Surrogate-model predictions

* GaAs, Sb(Ga)-N(As) pair: surrogate HSE06 hybrid DFT pairing energy (energy cost of separating the pair) for p-type limit, EF = Ev -0.15 eV
* quartz (SiO2) in P3221, Cu(i)-Sc(Si) pair: surrogate HSE06 hybrid DFT pairing energy (energy cost of separating the pair) for EF = Ev + Eg/2 1.56 eV
* AlN, H(i)-Cl(N) pair: surrogate HSE06 hybrid DFT (remark: shallow levels aren't counted) (+1/-1) thermodynamic transition level below the conduction band edge 0.21 eV
* alpha-Al2O3 in R-3c, La on Al's site next to interstitial C: estimated HSE06 hybrid DFT (remark: shallow levels aren't counted) (+1/0) thermodynamic transition level above the valence band edge 3.94 eV